Surrogate-model predictions

Within estimated HSE, Lu on Hf's site next to Ta on Hf's site in HfO2 (Pca21) is found to have a pair binding energy (positive means attraction) for neutral defects of 4.35 eV.